Neural-network predictions for known or invented materials (not calculations):

Li$_{5}$Mn$_{8}$ZnO$_{19}$ (R-3, No. 148) by ML-r²SCAN → bulk modulus B$_{0}$ 120 GPa
NbB on α-Ga2O3(0001) by ML-r2SCAN with HSE06 band edges (remark: this method failed a lab check) → n-type Schottky barrier height 0.27 eV
La$_{2}$Ag$_{2}$O$_{2}$TeSe (P4mm, No. 99), nitrogen on the oxygen site by ML-r2SCAN with HSE06 band edges (remark: further charges may be stable) → (−/0) thermodynamic transition level above the valence band edge 0.00 eV
Si$_{0.03125}$Ge$_{0.875}$Sn$_{0.09375}$–In$_{0.625}$Al$_{0.375}$P heterointerface grown on Ge(110) by ML-HSE06 + SOC (remark: this method failed a lab check) → barrier height for electrons going from Si$_{0.03125}$Ge$_{0.875}$Sn$_{0.09375}$ to In$_{0.625}$Al$_{0.375}$P 0.31 eV
Mn$_{3}$Fe$_{4}$(PO$_{4}$)$_{6}$ (P-1, No. 2), (-112)-oriented surface by ML-r2SCAN+U → ionisation energy 6.70 eV
Hf2Mo2Ru (I4/mmm), (213) surface by ML-r²SCAN → WF 3.78 eV
β-Al0.5Ga1.5O3/β-Al1.25In0.5Ga0.25O3 on β-Al1.25Ga0.75O3(−201) by an ML model of a dielectric-dependent hybrid + SOC (remark: this method failed a lab check) → barrier height for electrons going from β-Al$_{0.5}$Ga$_{1.5}$O$_{3}$ to β-Al$_{1.25}$In$_{0.5}$Ga$_{0.25}$O$_{3}$ 0.14 eV
amorphous Zr$_{0.49}$Pb$_{0.23}$Nb$_{0.18}$Al$_{0.1}$O$_{1.143}$N$_{0.445}$ by ML-r2SCAN+rVV10 (remark: a learned potential made the glass) → Young's modulus of elasticity 102 GPa
YHfRh (P4/nmm, No. 129) by ML-r2SCAN+rVV10 → estimated energy gap 0.00 eV
C$_{4}$H$_{12}$Cu$_{3}$N$_{20}$ (P-1, No. 2) by ML-r2SCAN+rVV10 → enthalpy of formation 0.14 eV per atom
Ta$_{2}$PdAl$_{3}$ (P6$_{3}$/mmc, No. 194), (11-20)-oriented surface by ML-r²SCAN → surface energy σ 2.26 J/m2
GaAs0.4375Sb0.5625/ZnS on InAs(001) by ML-HSE06 + SOC (remark: this method failed a lab check) → barrier height for electrons going from GaAs$_{0.4375}$Sb$_{0.5625}$ to ZnS 0.06 eV
Ba$_{3}$Ra$_{3}$B$_{2}$Sb$_{2}$O$_{6}$ (P-4m2, No. 115) by ML-r2SCAN+rVV10 → bulk modulus B$_{0}$ 49.3 GPa
CsTaCl$_{2}$F$_{4}$ (P4$_{2}$/mcm, No. 132) by ML-r2SCAN+U and HSE06 → high-frequency dielectric constant ε$_{∞}$ 2.25
Ti$_{2}$Be$_{5}$Si$_{3}$N$_{10}$ (P-1, No. 2) by ML-GW (G0W0 from r2SCAN) → estimated energy gap 3.36 eV
double perovskite Y$_{2}$CoMnO$_{6}$ by ML-r2SCAN+U → average linear thermal expansion coefficient at 300 K 8.2 ppm/°C